Estimates, from a fitted model

Each compound, then its ML-estimated thermal conductivity [W m⁻¹ K⁻¹]
CuCo0.1Sn1.9S4 1.3
CrGdO6Te 4.6
Dy2NiO14Se2W2 1.8
Cu2PdSe4 3.8
Ca4MgCu0.0569Ag0.8911 41
Ag2BaO2 1.1
Eu0.25Gd1.75HfO5 2.6
HgSSb 1.2
Br5RbSr2 0.72
AsNa2Se2 1.0
FeNO3 5.4
Nb2IrS6 (space group P-1) 14
Tl2S3 (space group I213) 0.65
HfMoSb 10
Na2TbAg4I9 0.23
CeMn4P2 3.3
As2F 2.9
AsIrSe6Tl3 0.46
InPdY 13
GePbS2 0.8
As2Mn 4.8
KNa9MnSb4 1.2
BaSnTe3 (space group Pnma) 0.45
HgOSbSe (space group P4/nmm) 0.9
Rb2CaLuAgCl8 0.49
Al1.9Ga0.1Ge2S7 2.2
BaF3Rb (space group Pm-3m) 1.9
ClSe4Sn3 0.8
OSW 37
As2Li2Yb 2.8
NbAl1.2Cu0.8 23
Al0.56Sc0.44N 12